# Properties predicted by machine learning (not calculations)

At the ML-r2SCAN+rVV10 level, cubic Si (111) with an orthorhombic Nb₂C (201) overlayer shows an interface dipole of -0.7 eV.
According to ML-r2SCAN+rVV10, cubic BAs (110) with a cubic KTaO₃ (110) overlayer has an interface dipole of -1.5 eV.